Neural-network predictions for materials that may not exist (not first-principles results):

We ran ML-DFT-r2SCAN on Rb3Sc3ZrSe8 (R-3m) and found that its m_h* is 0.55 m0.
When Al2Zn2Ga12Sn3 (P-3m1) is calculated with ML-DFT-r2SCAN, the modulus of rigidity (G) is 16.0 GPa.
When Mg3ZnPo3S (P21) is calculated with ML-DFT-r2SCAN, the predicted E_gap is 1.62 eV.
We ran ML-DFT-r2SCAN on the Li impurity in Cu at T = 650 K and found that its free energy of grain boundary segregation is -0.24 eV.